- amorphous Hf51In49 oxide: ML-r2SCAN meta-GGA (remark: a learned potential made the glass) static dielectric constant 18.0
- amorphous Si47Sb26Te27: ML-r2SCAN meta-GGA (remark: a learned potential made the glass) static dielectric constant 19.1
- amorphous Fe85Al15 oxynitride with 49% N: ML-r2SCAN meta-GGA (remark: a learned potential made the glass) static dielectric constant 16.0
- amorphous Se0.52Ag0.48: ML-r2SCAN meta-GGA (remark: a learned potential made the glass) static dielectric constant 20.8
- amorphous Sn47Sb40Mg13 oxide: ML-r2SCAN meta-GGA (remark: a learned potential made the glass) static dielectric constant 14.0
- amorphous Hf55Sn37Ta8 oxide: ML-r2SCAN meta-GGA (remark: a learned potential made the glass) static dielectric constant 17.0
- amorphous Zr0.55Al0.45 (2.184 g/cc): ML-r2SCAN meta-GGA (remark: a learned potential made the glass) static dielectric constant 16.4
- amorphous Mg0.85P0.15O1.23: ML-r2SCAN meta-GGA (remark: a learned potential made the glass) static dielectric constant 9.0
- amorphous In0.33Sn0.32Ga0.22Nb0.13O1.79: ML-r2SCAN meta-GGA (remark: a learned potential made the glass) static dielectric constant 15.5
- amorphous Ti0.4La0.4Ge0.2O1.8: ML-r2SCAN meta-GGA (remark: a learned potential made the glass) static dielectric constant 20.6
- amorphous Si41Sn33Ga17Zn9 oxide: ML-r2SCAN meta-GGA (remark: a learned potential made the glass) static dielectric constant 8.7
- amorphous As20Te14Si23Se43: ML-r2SCAN meta-GGA (remark: a learned potential made the glass) static dielectric constant 8.4
- amorphous Zn0.52Ge0.25W0.14Te0.09O1.62: ML-r2SCAN meta-GGA (remark: a learned potential made the glass) static dielectric constant 11.7
- amorphous S0.43Ge0.33Te0.24: ML-r2SCAN meta-GGA (remark: a learned potential made the glass) static dielectric constant 11.2
- amorphous Ca53Hf25Pb22 oxide: ML-r2SCAN meta-GGA (remark: a learned potential made the glass) static dielectric constant 17.8
- amorphous C0.55Ca0.45 (2.236 g/cc): ML-r2SCAN meta-GGA (remark: a learned potential made the glass) static dielectric constant 13.8